Estimates for ideal, clean interfaces

Q: What does ML-predicted r2SCAN+rVV10 give for R-3m RbLuSe2(0001) on Fd-3m C(110)?
A: The work of separation is 0.5 J/m².

Task: estimate the ML-predicted r2SCAN+rVV10 result for VH<sub>2</sub> (110) (Fm-3m) on In (001) (I4/mmm).
Answer: work of separation 1.5 J/m²

Q: What does ML-predicted r2SCAN+rVV10 give for DyH<sub>2</sub> (110) (Fm-3m) on ZrN (100) (Fm-3m)?
A: The work of separation is 1.6 J/m².

Q: What does ML-predicted r2SCAN+rVV10 give for Sr<sub>2</sub>Nb<sub>2</sub>O<sub>7</sub> (010) (Cmc2<sub>1</sub>) on PrSF (001) (P4/nmm)?
A: The work of separation is 0.8 J/m².

Q: What does ML-predicted r2SCAN+rVV10 give for P-3m1 PdTe2(0001) on P63/mmc Nb2GaC(0001)?
A: The work of separation is 2.9 J/m².

Task: estimate the ML-predicted r2SCAN+rVV10 result for Pnma Cr3C(010) on P63mc PbI2(0001) (remark: this method failed a lab check: work of separation).
Answer: work of separation 1.1 J/m²

Q: What does ML-predicted r2SCAN+rVV10 give for P42/mnm MnF2(101) on P-3m1 AgScSe2(10-12)?
A: The work of separation is 0.8 J/m².

Task: estimate the ML-predicted r2SCAN+rVV10 result for PaAs (100) (Fm-3m) on BaNb<sub>7</sub>O<sub>9</sub> (001) (P4/mmm).
Answer: work of separation 2.3 J/m²

Task: estimate the ML-predicted r2SCAN+rVV10 result for TbAs (100) (Fm-3m) on SmRh (110) (Pm-3m).
Answer: work of separation 1.7 J/m²

Q: What does ML-predicted r2SCAN+rVV10 give for Ccce AuSn4(110) on Fm-3m PrH2(110)?
A: The work of separation is 1.4 J/m².

Q: What does ML-predicted r2SCAN+rVV10 give for Li (100) (Im-3m) on TaO<sub>2</sub> (100) (P4<sub>2</sub>/mnm)?
A: The work of separation is 1.3 J/m².

Task: estimate the ML-predicted r2SCAN+rVV10 result for Pm-3m CuAu3(100) on P4/nmm Ba2OTe(001) (remark: this method failed a lab check: work of separation).
Answer: work of separation 0.9 J/m²

Task: estimate the ML-predicted r2SCAN+rVV10 result for LaZn (110) (Pm-3m) on Ba<sub>3</sub>GeO (010) (Pnma) (remark: this method failed a lab check: work of separation).
Answer: work of separation 1 J/m²

Q: What does ML-predicted r2SCAN+rVV10 give for Ag (111) on top of Li<sub>2</sub>O (111) (remark: this method failed a lab check: a work of adhesion's change between two substrates)?
A: The work of separation is 0.6 J/m².

Q: What does ML-predicted r2SCAN+rVV10 give for Nb<sub>4</sub>O<sub>5</sub> (100) (P4<sub>2</sub>/nmc) on Ca<sub>3</sub>SnO (100) (Pm-3m) (remark: this method failed a lab check: work of separation)?
A: The work of separation is 1.5 J/m².

Q: What does ML-predicted r2SCAN+rVV10 give for Sr<sub>2</sub>NI (0001) (R-3m) on La<sub>2</sub>O<sub>3</sub> (01-11) (P-3m1)?
A: The work of separation is 0.4 J/m².

Task: estimate the ML-predicted r2SCAN+rVV10 result for I-42d AgAlS2(101) on Pnnm FeSe2(101).
Answer: work of separation 0.5 J/m²

Task: estimate the ML-predicted r2SCAN+rVV10 result for Fm-3m Rh(111) on I4/mmm BaO2(001) (remark: this method failed a lab check: work of separation).
Answer: work of separation 0.9 J/m²

Task: estimate the ML-predicted r2SCAN+rVV10 result for Li (110) (Im-3m) on MoP (10-11) (P-6m2).
Answer: work of separation 2.3 J/m²

Q: What does ML-predicted r2SCAN+rVV10 give for NdZn (111) (Pm-3m) on Cu (111) (Fm-3m)?
A: The work of separation is 2.6 J/m².

Task: estimate the ML-predicted r2SCAN+rVV10 result for Cu<sub>3</sub>Au (111) on top of Nb<sub>2</sub>O<sub>5</sub> (110) (remark: this method failed a lab check: a work of adhesion's change between two substrates).
Answer: work of separation 0.9 J/m²

Task: estimate the ML-predicted r2SCAN+rVV10 result for NbAs<sub>2</sub> (20-1) (C2/m) on ZnAs (001) (Pbca) (remark: this method failed a lab check: work of separation).
Answer: work of separation 1.2 J/m²

Q: What does ML-predicted r2SCAN+rVV10 give for Ta<sub>3</sub>AlC<sub>2</sub> (0001) (P6<sub>3</sub>/mmc) on Na (110) (Im-3m)?
A: The work of separation is 1.8 J/m².

Q: What does ML-predicted r2SCAN+rVV10 give for YAg (100) (Pm-3m) on Y<sub>3</sub>TaO<sub>7</sub> (100) (C222<sub>1</sub>) (remark: this method failed a lab check: work of separation)?
A: The work of separation is 2.2 J/m².

Q: What does ML-predicted r2SCAN+rVV10 give for La<sub>2</sub>O<sub>3</sub> (0001) (P-3m1) on TbN (100) (Fm-3m)?
A: The work of separation is 1.2 J/m².

Q: What does ML-predicted r2SCAN+rVV10 give for Ho (10-10) (P6<sub>3</sub>/mmc) on FeP<sub>2</sub> (001) (Pnnm) (remark: this method failed a lab check: work of separation)?
A: The work of separation is 3.8 J/m².

Task: estimate the ML-predicted r2SCAN+rVV10 result for ThIr<sub>5</sub> (0001) (P6/mmm) on HfB<sub>12</sub> (111) (Fm-3m).
Answer: work of separation 6.4 J/m²

Q: What does ML-predicted r2SCAN+rVV10 give for P3221 SiO2(01-11) on P-4m2 AlGaAs2(112) [zincblende (110)]?
A: The work of separation is 1.1 J/m².

Task: estimate the ML-predicted r2SCAN+rVV10 result for TiB<sub>2</sub> (10-12) (P6/mmm) on CdSnAs<sub>2</sub> (100) (I-42d) (remark: this method failed a lab check: work of separation).
Answer: work of separation 2.1 J/m²

Task: estimate the ML-predicted r2SCAN+rVV10 result for LaMg<sub>2</sub> (100) (Fd-3m) on Pd<sub>3</sub>Sn (100) (Pm-3m).
Answer: work of separation 3.4 J/m²

Q: What does ML-predicted r2SCAN+rVV10 give for Ti<sub>2</sub>AlC (0001) (P6<sub>3</sub>/mmc) on SrBi<sub>2</sub>Ta<sub>2</sub>O<sub>9</sub> (110) (Cmc2<sub>1</sub>) (remark: this method failed a lab check: work of separation)?
A: The work of separation is 4.2 J/m².

Task: estimate the ML-predicted r2SCAN+rVV10 result for Pm-3m ThRh3(100) on Fm-3m LaSb(100).
Answer: work of separation 3.1 J/m²